Estimates, from a fitted model

Keep in mind that the ML-estimated unit-cell parameter c of trigonal neodymium manganese silver antimonide NdMnAgSb2 (No. 164) is 7.22 Å.